Estimated by a model fitted to DFT

GeO2 [P42/mnm], migration of interstitial beryllium, rutile, charge +2 by ML-HSE06 => migration barrier 0.65 eV
HfZrO4 [Pc], migration of interstitial gold, ordered ferroelectric, charge +1 by ML-HSE06 => rate-limiting migration barrier 1.27 eV